KAgF2 (P63/mmc) by ML-G0W0 with spin-orbit coupling => predicted energy gap 5.16 eV
Fe₃Ga₂(PO₄)₄ (#35) by ML-r2SCAN+U => electron effective mass m* 1.23 m_0
S₄Co (#139), (105) slab by ML-r2SCAN => surface energy γ 0.18 J/m2
Be2Si (Fm-3m) by ML-r2SCAN => electron-phonon resistivity at 300 K 24.1 μΩ cm
TmAg₃WSe₆ (#19), (001) slab, from the bulk band edges by ML-r2SCAN+rVV10 (remark: 4f levels left out) => IP 5.76 eV
a-PrO₀.₆N₀.₆/3C-SiC by ML-r2SCAN with hybrid band edges (remark: a learned potential made the glass; this method failed a lab check; 4f levels left out) => conduction band offset Ec(insulator) − Ec(semiconductor) 0.75 eV
Zn₂As₂O₇ (#12), (010) slab, from the bulk band edges by ML-HSE06 => IP 8.41 eV
Sr₂Ru₂Cu₄P₅ (#123), (001) slab by ML-r2SCAN => vacuum work function 1.66 eV
Ba0.5Pb0.5ZrO3/AgTaO3 on GdScO3(001) by an ML model of a dielectric-dependent hybrid with spin–orbit coupling (remark: this method failed a lab check) => valence band offset Ev(first layer) − Ev(second layer) 0.15 eV
CaAg2S2 (I41/amd), Ca on Ag's site by ML-r2SCAN with HSE06 band edges (remark: further charges may be stable) => trap level Et − Ev (−/0) 2.55 eV
a-Si₁₀S₁₃Se₇₇ by ML-r2SCAN+D3 (remark: a learned potential made the glass) => energy of formation per atom -0.06 eV atom⁻¹
Fm-3m TiN(100) on Pnma Ca3SiO(100) by ML-r2SCAN+rVV10 (remark: this method failed a lab check) => work of separation (WoS) 0.70 J/m2
Hf(0001)/La₂O₃(0001) (A-type sesquioxide structure) by ML-r2SCAN+rVV10 with HSE06 band edges => n-type SBH 0.98 eV
Li₃CeBi₂Se₆ (#12) by ML-r2SCAN+rVV10 => electron effective mass m* 0.95 m_0
NbSe₂/1L-GaSe junction by ML-r2SCAN+rVV10 => Wad (unrelaxed) 0.26 J/m2
LiTaO₂ (#194), C_O, in the growth regime where the defect forms most readily by ML-r2SCAN with HSE06 band edges (remark: further charges may be stable) => defect formation energy at mid-gap 2.02 eV
Ba₃HfO₅ (#130) by ML-r2SCAN and HSE06 => high-frequency dielectric constant ε∞ 3.53
AcMgAgAs2 (P3m1), Mg vacancy by ML-r2SCAN with HSE06 band edges (remark: further charges may be stable) => trap level Et − Ev (0/+) 0.01 eV
ordered Rb₀.₅Na₀.₅NdSe₂ (#63), (100) slab, from the bulk band edges by ML-r2SCAN (remark: 4f levels left out) => IP 5.06 eV
CsPO₂N₂H₄ (#96) by ML-r2SCAN => bulk modulus B0 23.7 GPa
In₀.₃₇₅Ga₀.₆₂₅As/Si₀.₂₈₁₂₅Ge₀.₇₁₈₇₅ heterostructure on GaAs(110) by ML-HSE06 with spin–orbit coupling (remark: this method failed a lab check) => conduction band offset Ec(second layer) − Ec(first layer) 0.21 eV
amorphous Ga0.8Hf0.2O1.6 on GaN by ML-r2SCAN with hybrid band edges (remark: a learned potential made the glass; this method failed a lab check) => conduction band offset Ec(insulator) − Ec(semiconductor) 0.74 eV
Ag₂BeMg₃Ga₂Se₈ (#1) by ML-r2SCANh => formation energy from the elements -0.97 eV atom⁻¹
Ba₀.₅Pb₀.₅TiO₃/Sr₀.₅Pb₀.₅Sn₀.₇₅Ge₀.₂₅O₃ heterostructure on LaInO₃(001) by an ML model of a dielectric-dependent hybrid with spin–orbit coupling (remark: this method failed a lab check) => valence band offset Ev(first layer) − Ev(second layer) 0.32 eV